Compound & Symmetry & System & Functional & Result \\
\hline
Sc2MnSn5Te7Se2 & Pmm2 & - & ML-r²SCAN shifted to the HSE06 gap + SOC & refractive index at 589 nm 4.59 \\
orthorhombic Sc2GeSe & Cmcm, No. 63 & neutral missing Se atom & ML-r2SCAN & change of the net moment by a vacancy 0.005 μB \\
monoclinic Ca2Zn2As3 & C2/m, No. 12 & - & ML-r2SCAN & Debye temperature of the mean phonon frequency 287 K \\
hexagonal Th6AlCu & P6/mmm, No. 191 & - & ML-r2SCAN & colour CIELAB (L*) 89.3 \\
cubic MnFe2Zn3 & Fd-3m, No. 227 & - & ML-r2SCAN & lead of parallel spins over the best other order 34 meV per magnetic atom \\
Ca2IrMg3 & P63/mmc & - & ML-r2SCAN & lowest plasma frequency 3.36 eV \\
monoclinic SrTa11Si24 & C2/c, No. 15 & - & ML-r2SCAN & Poisson ratio 0.194 \\
YTe2 & C2/m & - & ML-r²SCAN+rVV10 & mean sound speed 2.16 km/s \\
tetragonal YRhMg3 & P42/n, No. 86 & - & ML-r2SCAN & daylight through a 10 nm film 31.3 % \\
Ga2IrSn & P21/m & - & ML-r2SCAN & highest plasma frequency 5.78 eV \\
tetragonal Cu12ZnAl3 & P4/mmm, No. 123 & - & ML-r2SCAN & least unscreened plasma energy over polarisations 8.17 eV \\
orthorhombic Nb3Ru3Zr2 & Pmmm, No. 47 & - & ML-r2SCAN & unscreened plasma energy of free electrons 4.61 eV \\